Approximate values: calculated results with some random noise added.

If you need the VBO (HfSeS − In2Se3-oct) for the In2Se3-oct/HfSeS vdW heterojunction (remark: this method failed a lab check: barrier for holes), approximate r2SCAN+rVV10 with HSE06 band edges gives 0.4 eV.
Estimated VBO (WSe2 − BiTeBr) for the BiTeBr/WSe2 vdW heterojunction (remark: unreliable, as it has next to no gap; this method failed a lab check: barrier for holes) (approximate r2SCAN+rVV10 with HSE06 band edges): about 2.10 eV.
In approximate r2SCAN+rVV10 with HSE06 band edges, the VBO (In2Se3-oct − SnSe) associated with the SnSe/In2Se3-oct vdW heterojunction (remark: unreliable, as it has next to no gap; this method failed a lab check: barrier for holes) is about -1.42 eV.
According to approximate r2SCAN+rVV10 with HSE06 band edges, the VBO (WTeS − LaOI) for LaOI on WTeS (remark: this method failed a lab check: barrier for holes) equals 0.8 eV.
